Estimates for ideal, clean interfaces

With surrogate r²SCAN+rVV10, we obtain for Co$_2$Si (001) covered by ScAl$_3$ (110) a work of separation W$_{sep}$ of 3.41 J/m^2.

Calculations on GeAsSe (001) covered by CuBS$_2$ (101) with surrogate r²SCAN+rVV10 yield a work of separation W$_{sep}$ of 0.45 J/m^2.